Estimates, from a fitted model

Columns: ML-estimated mean atomic volume [Å³/atom]; ML-estimated thermal conductivity [W/(cm K)]; ML-estimated heat of formation [eV per atom]
MnVH9C3NO5 = 9.40 0.0158 -0.93
Sm3SiTe6 = 31.1 0.0067 -1.27
rubidium indium arsenide (Rb3InAs2) = 37.3 0.0094 -0.54
sodium nickel silver hydride (Na2Ni0.7Ag0.3H6) = 10.37 0.0216 -0.13
N2H8RbFeF6 [Fm-3m] = 10.07 0.0143 -1.52
Rb2SiTe3 = 40.0 0.0076 -0.80
K1.85Ag0.15NaCuF6 = 14.24 0.0190 -2.52
thallium zinc cobalt oxide (Tl6Zn2CoO12) = 13.50 0.0220 -1.04
cesium vanadium silver fluoride (Cs2VAgF6) = 17.44 0.0101 -2.83
TlH2Fe0.08C5.92Cl3O = 16.96 0.0149 -0.23
LiC4SeO3F9 = 13.20 0.0116 -1.66
Hg3Te3SeO12 = 15.45 0.0077 -0.94
BeH8C2N3Cl2O4 [P-1] = 10.88 0.0137 -0.91
Pt3Ag3Y6Rb5S16 = 23.8 0.0113 -1.53
Ho2Nb2C3 = 14.83 0.194 -0.71
Re3Rb3O4I4 [Fm-3m] = 28.1 0.0128 -1.37
Cr-Tb-Y compound Cr3TbY2 = 21.6 0.0336 0.02
K3NaGd2Te5 = 36.0 0.0079 -1.42
potassium terbium vanadium oxide (K3TbV2O8) = 16.45 0.0219 -2.74
calcium chromium phosphide (CaCr2P2) = 16.28 0.197 -0.78
BaSnAu = 30.4 0.0436 -0.72
ZnBaPH5O7 = 10.56 0.0103 -1.89
Hg2Cs2Se3O12 = 17.70 0.0097 -1.01
Nd2Ti2Se2O5 = 16.18 0.0247 -3.09